Within ML-r2SCAN+rVV10 with HSE06 band edges, tetragonal Ba<sub>2</sub>ZnN<sub>2</sub> (110)/cubic CaSe (100) is found to have a VBO (Ba<sub>2</sub>ZnN<sub>2</sub> − CaSe) of 0.17 eV. P-43m Cu3NbS4(110) on I41/amd CaCrO4(100) was studied in ML-r2SCAN+rVV10 with HSE06 band edges, where its VBO (Cu<sub>3</sub>NbS<sub>4</sub> − CaCrO<sub>4</sub>) equals 2.74 eV. Within ML-r2SCAN+rVV10 with HSE06 band edges, Fdd2 Au2O3(100) on Pm-3m RbMnF3(100) is found to have a VBO (Au<sub>2</sub>O<sub>3</sub> − RbMnF<sub>3</sub>) of 0.16 eV. Fm-3m MgS(100) on P42/mnm TiO2(110) was studied in ML-r2SCAN+rVV10 with HSE06 band edges, where its VBO (MgS − TiO<sub>2</sub>) equals 1.87 eV. Within ML-r2SCAN+rVV10 with HSE06 band edges, hexagonal CdS (10-10)/tetragonal YPO<sub>4</sub> (100) is found to have a VBO (CdS − YPO<sub>4</sub>) of 2.50 eV. cubic LiCl (100)/cubic Ge (100) was studied in ML-r2SCAN+rVV10 with HSE06 band edges, where its VBO (LiCl − Ge) equals -3.87 eV. Within ML-r2SCAN+rVV10 with HSE06 band edges, P63mc CuI(10-10) on Pnma ThS2(001) is found to have a VBO (CuI − ThS<sub>2</sub>) of 0.42 eV. Within ML-r2SCAN+rVV10 with HSE06 band edges, orthorhombic CsO (011)/rhombohedral CuGaO<sub>2</sub> (01-12) is found to have a VBO (CsO − CuGaO<sub>2</sub>) of 1.67 eV. c-BN (110)/tetragonal BaTiO<sub>3</sub> (110) was studied in ML-r2SCAN+rVV10 with HSE06 band edges, where its VBO (BN − BaTiO<sub>3</sub>) equals 1.52 eV. Within ML-r2SCAN+rVV10 with HSE06 band edges, orthorhombic SrCO<sub>3</sub> (001)/trigonal GaAsO<sub>4</sub> (0001) is found to have a VBO (SrCO<sub>3</sub> − GaAsO<sub>4</sub>) of 0.86 eV. trigonal La<sub>2</sub>O<sub>3</sub> (01-11)/hexagonal CuI (10-10) was studied in ML-r2SCAN+rVV10 with HSE06 band edges, where its VBO (La<sub>2</sub>O<sub>3</sub> − CuI) equals -1.71 eV. orthorhombic LaAsTe (100)/tetragonal SnO<sub>2</sub> (110) was studied in ML-r2SCAN+rVV10 with HSE06 band edges, where its VBO (LaAsTe − SnO<sub>2</sub>) equals 3.47 eV. Within ML-r2SCAN+rVV10 with HSE06 band edges, trigonal MgI<sub>2</sub> (0001)/tetragonal Rb<sub>2</sub>CaH<sub>4</sub> (001) is found to have a VBO (MgI<sub>2</sub> − Rb<sub>2</sub>CaH<sub>4</sub>) of -1.86 eV. orthorhombic Sr<sub>3</sub>GeO (010)/rhombohedral ZnSnF<sub>6</sub> (11-20) was studied in ML-r2SCAN+rVV10 with HSE06 band edges, where its VBO (Sr<sub>3</sub>GeO − ZnSnF<sub>6</sub>) equals 6.06 eV. cubic GaAs (110)/rhombohedral Sb<sub>2</sub>Te<sub>2</sub>Se (0001) was studied in ML-r2SCAN+rVV10 with HSE06 band edges, where its VBO (GaAs − Sb<sub>2</sub>Te<sub>2</sub>Se) equals -0.24 eV. Within ML-r2SCAN+rVV10 with HSE06 band edges, P63mc GaN(11-20) on P21/c Ba2TiO4(001) is found to have a VBO (GaN − Ba<sub>2</sub>TiO<sub>4</sub>) of 1.01 eV. Within ML-r2SCAN+rVV10 with HSE06 band edges, trigonal Cs<sub>2</sub>PtC<sub>2</sub> (10-10)/tetragonal CuGaS<sub>2</sub> (103) is found to have a VBO (Cs<sub>2</sub>PtC<sub>2</sub> − CuGaS<sub>2</sub>) of 1.50 eV. orthorhombic Ge<sub>2</sub>ON<sub>2</sub> (110)/tetragonal BaZrN<sub>2</sub> (001) was studied in ML-r2SCAN+rVV10 with HSE06 band edges, where its VBO (Ge<sub>2</sub>ON<sub>2</sub> − BaZrN<sub>2</sub>) equals -1.95 eV. Within ML-r2SCAN+rVV10 with HSE06 band edges, emplectite BiCuS<sub>2</sub> (001)/orthorhombic Ca<sub>2</sub>Ga<sub>2</sub>O<sub>5</sub> (010) is found to have a VBO (BiCuS<sub>2</sub> − Ca<sub>2</sub>Ga<sub>2</sub>O<sub>5</sub>) of 1.46 eV. I222 Ag2BaSnSe4(100) on F-43m BP(100) was studied in ML-r2SCAN+rVV10 with HSE06 band edges, where its VBO (Ag<sub>2</sub>BaSnSe<sub>4</sub> − BP) equals 0.88 eV. half-Heusler ThNiSn (110)/cubic Ge (110) was studied in ML-r2SCAN+rVV10 with HSE06 band edges, where its VBO (ThNiSn − Ge) equals -0.28 eV. cubic CaSe (100)/trigonal MgI<sub>2</sub> (0001) was studied in ML-r2SCAN+rVV10 with HSE06 band edges, where its VBO (CaSe − MgI<sub>2</sub>) equals 1.91 eV. Within ML-r2SCAN+rVV10 with HSE06 band edges, orthorhombic SrSnO<sub>3</sub> (001)/c-BN (110) is found to have a VBO (SrSnO<sub>3</sub> − BN) of -1.86 eV. Within ML-r2SCAN+rVV10 with HSE06 band edges, F-43m SiC(110) on R-3m RbDyO2(10-14) (remark: 4f levels left out) is found to have a VBO (SiC − RbDyO<sub>2</sub>) of 1.53 eV. the hexagonal BaNiO3 (11-20)/cubic SrTiO3 (100) interface was studied in ML-r2SCAN+rVV10 with HSE06 band edges, where its VBO (BaNiO<sub>3</sub> − SrTiO<sub>3</sub>) equals -0.66 eV. R-3m MgAl2Se4(0001) on P-3m1 SnSe2(0001) was studied in ML-r2SCAN+rVV10 with HSE06 band edges, where its VBO (MgAl<sub>2</sub>Se<sub>4</sub> − SnSe<sub>2</sub>) equals 0.77 eV. Within ML-r2SCAN+rVV10 with HSE06 band edges, cubic GaSb (110)/orthorhombic Si<sub>2</sub>N<sub>2</sub>O (110) is found to have a VBO (GaSb − Si<sub>2</sub>N<sub>2</sub>O) of 2.41 eV. tetragonal Zn<sub>3</sub>P<sub>2</sub> (100)/cubic LiCl (100) was studied in ML-r2SCAN+rVV10 with HSE06 band edges, where its VBO (Zn<sub>3</sub>P<sub>2</sub> − LiCl) equals 3.90 eV. Within ML-r2SCAN+rVV10 with HSE06 band edges, rhombohedral NdAlO<sub>3</sub> (10-14)/cubic GaP (110) (remark: 4f levels left out) is found to have a VBO (NdAlO<sub>3</sub> − GaP) of -3.49 eV. Within ML-r2SCAN+rVV10 with HSE06 band edges, InSe (0001) (P6<sub>3</sub>/mmc)/tetragonal GeO<sub>2</sub> (110) is found to have a VBO (InSe − GeO<sub>2</sub>) of 3.50 eV. cubic CuCl (110)/orthorhombic HfGeTe<sub>4</sub> (010) was studied in ML-r2SCAN+rVV10 with HSE06 band edges, where its VBO (CuCl − HfGeTe<sub>4</sub>) equals -0.66 eV. monoclinic ScTaO<sub>4</sub> (010)/orthorhombic Bi<sub>2</sub>S<sub>3</sub> (100) was studied in ML-r2SCAN+rVV10 with HSE06 band edges, where its VBO (ScTaO<sub>4</sub> − Bi<sub>2</sub>S<sub>3</sub>) equals -1.87 eV.